InGeTe3 (space group R-3), carriers: electrons
functional: ML-HSE06 with spin-orbit coupling where it matters, over all directions
mean electron effective mass: 0.204 m_e

RhCdCsCl6 (space group C2/m)
functional: ML-r²SCAN
mean electron effective mass: 5.3 m_e

potassium metathioborate (space group P2_1)
functional: ML-r²SCAN
mean electron effective mass: 2.8 m_e

C3H7BrN6 (space group C2/m)
functional: ML-r2SCAN+rVV10
mean electron effective mass: 4.6 m_e

Ba3CaS4 (space group Cmmm)
functional: ML-r2SCAN+rVV10
mean electron effective mass: 0.46 m_e

Ga2BiSe4 (space group P4/nnc)
functional: ML-r2SCAN+rVV10, without spin-orbit coupling, over all directions
mean electron effective mass: 1.00 m_e

Y15LaO24 (space group C2)
functional: ML-r²SCAN
mean electron effective mass: 0.59 m_e

Zr2MoO7 (space group P21)
functional: ML-r2SCAN+rVV10
mean electron effective mass: 3.2 m_e

barium monoaluminate (space group P6_122)
functional: ML-r²SCAN
mean electron effective mass: 0.45 m_e

Bi5NiO8 (space group C2/m)
functional: ML-r2SCAN+U
mean electron effective mass: 1.47 m_e

Re2NaK3O8 (space group C2/m)
functional: ML-r²SCAN
mean electron effective mass: 6.2 m_e

Ga3In5Tl2As6P4 (space group P-4m2)
functional: ML-r2SCAN+rVV10
mean electron effective mass: 0.053 m_e